README: all listed values are machine-learned estimates of what the stated method would give and should not be cited as calculations or measurements. Some random noise has been added.

Modelling Ba(110) on MgSiN2(100) (β-NaFeO2 structure) with a sheet density of 1.4e15 P atoms per cm² between them (remark: not checked against measurements) with surrogate r²SCAN, one finds that the relaxed work of separation (impurity left on the energetically preferred surface) is 1.0 J m⁻².
The short answer is that the surrogate r²SCAN relaxed work of adhesion for the Nb(110)/ZrO2(100) (polar orthorhombic hafnia structure) interface after the addition of 1.0e15 H atoms per square centimetre (remark: not checked against measurements) is 1.3 J m⁻².
We report the surrogate r²SCAN relaxed separation energy per unit area for NiAl(110) in contact with Ta2C(01-12) (anti-CdI2 structure) across an interface containing B at 0.50 monolayer coverage (remark: not checked against measurements) as about 3.3 J m⁻².
System: substitutional Be paired with a Pd interstitial in diamond-cubic germanium; functional: surrogate HSE; complex binding energy (neutral defects, isolated defects minus complex): 1.5 eV.
Note that the surrogate r2SCAN+rVV10 work of separation (relaxed separated slabs minus the joined interface, per unit area, with the impurity on its preferred side) for the Ag(111)-on-Ti5Si3(10-10) (Mn5Si3 structure) interface carrying a sheet density of 8.6e14 N atoms per cm² (remark: this method has passed no lab check, and failed one on pairs that react) is 1.6 J m⁻².
Surrogate r²SCAN predicts the interface segregation energy for La on Ge(110) with interstitial Sc at the interface (remark: an idealized interface) to be -2.9 eV.
The surrogate HSE functional places the pair binding energy for neutral pair from neutral constituents (> 0 is attractive) for Cl on O's site next to Se on O's site in bixbyite In2O3 (Ia-3) at 0.2 eV.
If surrogate HSE is used for the Cd(Ge)–Ba(Si) pair in zinc blende Si0.5Ge0.5 (ordered alloy), the resulting binding energy Eb for neutral pair from neutral constituents (> 0 is attractive) is 1.8 eV.
This section concerns Ni(001) in contact with TaN(001) (rock salt structure) across an interface containing an amount of S equivalent to 3/4 ML (remark: this method has passed no lab check, and failed one on pairs that react), whose work of separation (relaxed, with the impurity staying on whichever surface gives the lower energy) in surrogate r2SCAN+rVV10 is 1.4 J m⁻².
We consider the H_O-Zrᵢ complex in ferroelectric orthorhombic HfO₂, for which the surrogate HSE association energy (isolated defects minus complex) for neutral pair from neutral constituents is 1.9 eV.
Evaluating the segregation energy (energy change on moving the dopant from inside the semiconductor to its most stable interface site) for the VSi2 (CrSi2 type)/Ge(111) heterointerface hosting the B interstitial (remark: an idealized interface) with surrogate r²SCAN gives -4.09 eV.
System: Br(O)–V(O) in quartz-type germania; functional: surrogate HSE; pairing energy (neutral defects, energy cost of separating the pair): 1.4 eV.
The predicted E_bind (positive means attraction) for neutral defects for substitutional Mn paired with Zr at an interstitial site (Mn_{Si}–Zr_{i}) in diamond cubic Si (Fd-3m, No. 227), using surrogate HSE, is 2.4 eV.
When a Cr–Na defect pair (Cr(i)–Na(i)) in InGaZnO4 (P2/m, an ordered alloy) is treated with surrogate HSE, the binding energy (positive if they attract) (between neutral defects) is 0.6 eV.
The surrogate HSE result for the interstitial detachment energy (cost of moving the added interstitial far from the cluster, all species neutral) of the S2V cluster in germanium after capturing an interstitial Mo atom is 2.2 eV.
The surrogate HSE result for the binding energy of the complex for neutral defects (isolated defects minus complex) of a vacancy of Sn next to Be on Sn's site in alpha-SnO (P4/nmm) is 0.54 eV.
[surrogate r2SCAN+rVV10] The relaxed work of separation for Cu(111)/WO3(010) (monoclinic tungsten trioxide structure) with F at a dose of 1.4e15 cm^-2 between film and substrate (remark: this method failed a lab check: a work of adhesion's change between two substrates) is 0.8 J m⁻².
The surrogate r²SCAN relaxed separation work (lower of the values for leaving the impurity on the film or on the substrate) for the interface between CuAu(101) and LaAlO3(10-10) (rhombohedral perovskite structure) containing S at 0.38 monolayer coverage (remark: not checked against measurements) is 0.2 J m⁻².
